Output of a DFT surrogate:

crystal & space group & case & functional & remark & result \\
\hline
Hf-Cu-Au compound HfCu4Au & F-43m & - & ML-DFT (r2SCAN) & - & N(EF) 0.58 per eV per atom \\
indium-germanium-tellurium-sulfur glass (33 at.% In, 27 at.% Ge, 32 at.% Te and 8 at.% S) & - & - & ML-r2SCAN+rVV10 & a learned potential made the glass & average bond length d_avg 2.74 angstrom \\
Al2GaSnTePSe4 & Pm & - & ML-r2SCAN+rVV10 & - & predicted Eg^SOC 1.2 eV \\
Ca3AlO4F & I4/mcm & at 300 K & ML-DFT (r2SCAN) & - & mode-heat-capacity-weighted average anharmonic linewidth as a percentage of frequency 5.0 \\